Rough figures, taken from calculations and perturbed at random.

Approximate DFT-r2SCAN predicts the work per unit area to separate the interface without relaxation for Al3Re/amorphous Al2O3 (remark: a learned potential made the glass) to be about 1.6 J m⁻².
Turning to a substitutional gold impurity neighboring an interstitial carbon atom in c-elemental silicon (remark: Au_Si–C_i can rearrange into a lower defect), the approximate DFT-HSE06 pairing energy (neutral pair from neutral constituents, positive if bound) amounts to 1.8 eV.
Checked the approximate r²SCAN with HSE06 band edges hole injection barrier for the interface between NiSi and Si(100), with segregated O (remark: this method failed its lab check) and got 0.76 eV.
For diffusion of the In_Mg-V_Mg complex in rocksalt magnesium monoxide (q = -1), the highest saddle-point energy for solute jumps expected from approximate DFT-r2SCAN is 1.9 eV.
Property: (+/0) CTL above the VBM; system: a vacancy of Si next to interstitial F in diamond cubic Si (Fd-3m); approximate DFT-HSE06 value: about -0.1 eV.
Using approximate dielectric-dependent hybrid + SOC, we find that the VBM of AgSbO3 relative to K0.5Ag0.5TaO3 for AgSbO3/K0.5Ag0.5TaO3 on AgSbO3(001) is 0.6 eV.
With approximate DFT-r2SCAN, the lowest total energy found for defects 4.61 Å apart minus that of the nearest pair in the -4 charge state for a zinc divacancy in InGaZnO4 (indium gallium zinc oxide) (P2/m, an ordered alloy) (remark: v_Zn–v_Zn(-4) may not be converged; v_Zn–v_Zn can rearrange into a lower defect) is about 0.01 eV.
Q: What is the approximate DFT-r2SCAN (+/0) CTL above the VBM for oxygen-site nitrogen neighboring scandium-site zirconium in cubic scandium(III) oxide (Ia-3)? A: about 0.74 eV.
